A fitted model's guesses for possibly hypothetical materials.

compound	space group	system	method	remark	result
Zr3Mn3GaRh2	P-62m	-	ML-DFT-PBEsol	-	bulk elastic modulus 173 GPa
Pt-Au compound Pt3Au5	Cmmm, #65	-	ML-DFT-r2SCAN	-	estimated electronic band gap 0.00 eV
MgAs2N4	P4_2/mbc, #135	-	ML-DFT-r2SCAN	-	electron effective mass m* 0.38 m₀
Li-Ga-Ni-Sn compound Li2GaNi2Sn	P-3, #147	-	ML-DFT-r2SCAN	-	formation energy per atom -0.28 eV atom⁻¹
cobalt magnesium germanide (Co2MgGe2)	Pmmn, #59	-	ML-DFT-HSE06	-	estimated electronic band gap 0.00 eV
KNa2LaAl2Cr6O24	P1, #1	-	ML-r²SCAN and PBEsol+U	-	optical dielectric constant 3.44
Cu8OS5	F-43m, #216	-	ML-DFT-HSE06	-	estimated electronic band gap 0.00 eV
amorphous S67Si33	-	-	ML-DFT-HSE06	a learned potential made the glass	estimated band gap excluding tail states 3.84 eV
CsTaB2O6	Pmn2_1, #31	W at the Ta position (W_Ta)	ML-DFT-HSE06	further charges may be stable	(0/−) defect level above the top of the valence band 4.29 eV
ML ZrS3 supported on NbSe2	-	-	ML-r²SCAN+rVV10	-	work of adhesion W_adh for rigid separation 0.27 J/m²
amorphous Sn0.41Zn0.3In0.29O1.555	-	-	ML-r²SCAN+rVV10	a learned potential made the glass	elastic modulus (E) 114 GPa
ScTi4Zn	Fmm2	-	ML-DFT-r2SCAN	-	G 42.5 GPa
yttrium palladium germanide (Y4Pd2Ge)	R-3m, #166	-	ML-DFT-r2SCAN	-	intraband plasma frequency 2.76 eV
MoS2O7	P-1, #2	T/K = 300	ML-DFT-r2SCAN	-	kL (no isotope scattering) 1.67 W/mK
Ba2GaGeN	P2_1/m, #11	La at the Ba position (La_Ba)	ML-DFT-HSE06	further charges may be stable	(+/0) defect level above the top of the valence band 0.35 eV
lanthanum scandium manganese boride (La3ScMn20B8)	C222_1, #20	-	ML-DFT-r2SCAN	-	mean linear CTE at 300 K 11.6 ×10⁻⁶ K⁻¹
Rb2Th2U3WO17	C2/m, #12	-	ML-DFT-HSE06	-	optical dielectric constant 3.79
amorphous GeO2-Al2O3 (32.5 mol% Al2O3, balance GeO2)	-	-	ML-DFT-r2SCAN	a learned potential made the glass	formation energy -2.56 eV atom⁻¹
Pd-Pt compound Pd5Pt	C2/m, #12	(11-2) face	ML-DFT-r2SCAN	-	electron work function 5.26 eV
Ba-In-Sn compound Ba2In6Sn3	P-62m, #189	(11-22) face	ML-DFT-r2SCAN	-	surface energy σ 0.44 J/m²
Si0.0625Ge0.9375/ZnS0.3125Se0.4375Te0.25 on Si0.5Ge0.5(001)	-	-	ML-HSE06 + SOC	this method failed a lab check	ΔEc (ZnS0.3125Se0.4375Te0.25 relative to Si0.0625Ge0.9375) 0.02 eV
Na2Ru2Ge2B (001) surface	I4/mmm, #139	-	ML-RPBE	-	sulfur adsorption energy calculated with the RPBE functional -1.01 eV
scandium titanium manganese sulfide (ScTiMnS5)	R3, #146	-	ML-DFT-r2SCAN	without LO-TO splitting	highest-frequency Γ mode without LO–TO splitting 360 cm-1
cesium copper magnesium fluoride (Cs3CuMg2F9)	C2/m, #12	-	ML-DFT-HSE06	-	estimated electronic band gap 4.59 eV
amorphous Si0.45Sr0.43Ta0.12O0.87N0.51	-	-	ML-DFT-r2SCAN	a learned potential made the glass	estimated bandgap energy with band tails included 2.93 eV
BaTiO3/AgSbO3 on K0.5Ag0.5TaO3(001)	-	-	an ML model of a dielectric-dependent hybrid + SOC	this method failed a lab check	ΔEc (AgSbO3 relative to BaTiO3) -1.88 eV
ordered GaSb0.5P0.5	R3m, #160	Sb-on-Ga antisite defect (Sb_Ga), growth conditions most conducive to defect formation	ML-r²SCAN with HSE06 band edges	further charges may be stable	energy of defect formation with the Fermi level at the gap centre 1.87 eV
ordered CaSe0.25S0.75	C222_1, #20	T/K = 300	ML-DFT-r2SCAN	-	kL (no isotope scattering) 6.9 W/mK
LaAl0.75Lu0.25O3/PbTiO3 on SrHfO3(001)	-	-	an ML model of a dielectric-dependent hybrid + SOC	this method failed a lab check	ΔEc (PbTiO3 relative to LaAl0.75Lu0.25O3) -2.72 eV
AlAsSb (Sb fraction 0.3125)/AlPSb (Sb fraction 0.0625) on GaAs(001)	-	-	ML-HSE06 + SOC	this method failed a lab check	ΔEc (AlP0.9375Sb0.0625 relative to AlAs0.6875Sb0.3125) -0.36 eV
Li6Ca3Zn9Sn12Pd4	P4/nmm, #129	-	ML-DFT-r2SCAN	-	intraband plasma frequency 4.42 eV
titanium arsenide (111) surface	Cmcm, #63	-	ML-DFT-r2SCAN	-	surface energy σ 1.13 J/m²